Rb2AgLuF6 (Imma) by ML-r²SCAN+U → Young's modulus E 39.2 GPa
orthorhombic TeZrAl (Pnma, orthorhombic) by ML-r²SCAN → Young's modulus E 117 GPa
orthorhombic CrTeO₄ (Cmmm, orthorhombic) by ML-r²SCAN+U → Young's modulus E 264 GPa
tetragonal La₂Ge₇PS₈ (I4̄m2, tetragonal) by ML-r²SCAN+rVV10 → Young's modulus E 60 GPa
triclinic CdInBi₂SbO₇ (P1, triclinic) by ML-r²SCAN → Young's modulus E 71 GPa
tetragonal YbCu₄Ga₈ (I4/mmm, tetragonal) by ML-r²SCAN → Young's modulus E 106 GPa
monoclinic Ca₂MgRhO₆ (C2/m, monoclinic) by ML-r²SCAN → Young's modulus E 157 GPa
orthorhombic BaYLiTe₃ (Cmcm, orthorhombic) by ML-r²SCAN+rVV10 → Young's modulus E 52 GPa
tetragonal Hf₄Ni₄Ga₂SbIr (I4̄2m, tetragonal) by ML-r²SCAN → Young's modulus E 218 GPa
trigonal SrZnSiS₄ (P3₁, trigonal) by ML-r²SCAN → Young's modulus E 62 GPa
trigonal lithium hexafluorostannate (P321, trigonal) by ML-r²SCAN → Young's modulus E 68 GPa
tetragonal Sc₂OAl (P4/mmm, tetragonal) by ML-r²SCAN → Young's modulus E 159 GPa